Machine-learning estimates, not calculations

compound	symmetry	system	theory	remark	result
hexagonal La2O3	-	Ta-on-La substitution immediately neighbouring one C atom in place of a host La atom	ML-predicted HSE06	-	binding energy (positive if they attract) (C_La(-5) + Ta_La(+1) → C_La–Ta_La(-4)) 1.78 eV
α-quartz SiO2	-	H_i^-1	estimated r2SCAN	-	migration barrier 0.83 eV
zinc-blende GaAs	-	fluorine replacing an arsenic atom paired with silicon in place of one arsenic atom	ML-predicted HSE06	-	binding energy (positive if they attract) (Fermi level at the conduction band's bottom) 0.13 eV
CdTe	F-43m	mobile interstitial P with charge +1, zinc-blende	estimated r2SCAN	-	activation energy for migration 0.6 eV
fluorite CaF2	-	nearest-neighbour pair of O substituting for F and Ga on the Ca sublattice	ML-HSE06	shallow levels aren't counted	0/-2 ionization level above the VBM 8.02 eV
α-Al2O3	-	complex of a Cr_i interstitial and an extra, interstitial sodium atom	estimated HSE06	-	binding energy (positive if they attract) (Cr_i(-1) + Na_i(+1) → Cr_i–Na_i(0)) 1.13 eV
bixbyite In2O3	-	interstitial Cu next to interstitial K	ML-predicted HSE06	shallow levels aren't counted	ε(+3/+2) − E_V 1.05 eV
MgO	Fm-3m	S in place of one O atom paired with interstitial C	ML-estimated HSE06	-	association energy for S_O(0) + C_i(+4) → S_O–C_i(+4) 0.95 eV
B4 ZnO	-	Hf on Zn's site next to Nb on Zn's site	ML-estimated HSE06	-	binding energy, neutral complex from neutral partners -0.37 eV
silicon	-	nearest-neighbour configuration of Si at an interstitial site and Mo substituting for Si	surrogate HSE06	-	complex binding energy for total charge +2 1.08 eV
wurtzite AlN	P63mc	nearest-neighbor pair of a Na atom at an interstitial site and a Mn interstitial	ML-estimated HSE06	-	pair binding energy (Mn_i(0) + Na_i(+1) → Mn_i–Na_i(+1)) 0.34 eV
rutile SnO2	P42/mnm	F_O-Na_i complex	ML-predicted HSE06	-	binding energy (positive if they attract) (between neutral defects) -0.32 eV
bixbyite Y2O3	-	complex of the Ge-on-Y substitution and one Sr atom in place of a host Y atom at nearest-neighbour separation	ML-predicted HSE06	-	charge-conserving binding energy for Ge_Y(-1) + Sr_Y(-1) → Ge_Y–Sr_Y(-2) -0.06 eV
Hf0.5Zr0.5O2 in hafnia's polar orthorhombic form, with Hf and Zr in alternate (001) planes	-	As on Hf's site next to Be on Hf's site	estimated HSE06	shallow levels aren't counted	(-3/-5) level measured from the valence band maximum 5.03 eV
litharge-type SnO	-	carbon at an oxygen site next to nitrogen in place of one oxygen atom	estimated HSE06	shallow levels aren't counted	+4/+3 ionization level above the VBM 0.03 eV
BN	F-43m	B vacancy in the first coordination shell of Ca substituting for B	estimated HSE06	shallow levels aren't counted	+1/0 thermodynamic level (from VBM) 0.9 eV